Estimated by a model fitted to DFT

Q: What does surrogate HSE06 hybrid DFT give for the Sr_Ga–As_N pair in wurtzite gallium nitride?
A: The pair binding energy (isolated defects minus complex) for As_N^{1+} + Sr_Ga^{0} ⇌ (As_N-Sr_Ga)^{1+} is 0.71 eV.

Task: estimate the ML-predicted HSE06 hybrid DFT result for the O_C–Cl_Si pair in 4H-silicon carbide.
Answer: pair binding energy (isolated defects minus complex) for Cl_Si^{1+} + O_C^{2+} ⇌ (Cl_Si-O_C)^{3+} 0.68 eV

Q: What does surrogate HSE06 hybrid DFT give for the Li_i–Ca_Al pair in α-alumina (R-3c)?
A: The pair binding energy (isolated defects minus complex) for Fermi level in the middle of the gap is 0.6 eV.

Task: estimate the estimated HSE06 hybrid DFT result for the Ca_Al–As_N pair in wurtzite aluminum nitride (P63mc).
Answer: pair binding energy (isolated defects minus complex) for neutral pair from neutral constituents 1.04 eV